Approximate values: calculated results with some random noise added.

In approximate r2SCAN, the segregation energy from bulk InP associated with Be in place of Al or In at the interface of In0.5Al0.5As on InP(001) (0.72×10¹⁴ per cm²) is about -0.06 eV.
Based on approximate HSE06, the segregation energy from bulk Al0.5Ga0.5As for Zn substituting for Al or Ga at the Al0.5Ga0.5As/GaAs(001) interface (1.56×10¹⁴ per cm²) is estimated at about -0.19 eV.
Method: approximate r2SCAN; property: segregation energy from bulk In0.5Ga0.5As; structure: Sc substituting for Ga or In at the In0.5Ga0.5As/InP(001) interface (1.43×10¹⁴ per cm²); value: -0.15 eV.
The segregation energy from bulk Si0.75Ge0.25 that approximate r2SCAN assigns to H as an interstitial at the interface of Si on Si0.75Ge0.25(001) (1.66×10¹⁴ per cm²) (remark: the alloy is an ordered stand-in) is about 0.02 eV.
Within the approximate r2SCAN approximation, the E_seg (from bulk Ge) for Te in place of Ge or Si at the interface of Ge on Si(001) (1.69×10¹⁴ per cm²) takes the value about -0.10 eV.
The approximate HSE06 number for the segregation energy from bulk AlAs of interfacial As-site C in the AlAs/GaAs(001) heterostructure (1.56×10¹⁴ per cm²) is -0.13 eV.
With exchange and correlation described by approximate r2SCAN, the E_seg (from bulk Ge) for an interstitial O atom at the GaAs-on-Ge(001) interface (0.78×10¹⁴ per cm²) (remark: a nearly equal site gives another shift) is -0.05 eV.
Estimated E_seg (from bulk Ge) for Mg in place of Ge at the interface of GaAs on Ge(110) (1.46×10¹⁴ per cm²) (approximate r2SCAN): -0.4 eV.
For reference, the approximate HSE06 segregation energy from bulk In0.5Ga0.5As for S in place of As or P at the interface of In0.5Ga0.5As on InP(001) (1.43×10¹⁴ per cm²) is about -0.02 eV.
The approximate HSE06 segregation energy from bulk In0.5Ga0.5As for O substituting for As or P at the In0.5Ga0.5As/InP(001) interface (1.43×10¹⁴ per cm²) is about -0.1 eV.
The approximate r2SCAN prediction for the E_seg (from bulk Ge) of Bi in place of Ge or Si at the interface of Ge on Si(001) (0.84×10¹⁴ per cm²) is -0.09 eV.
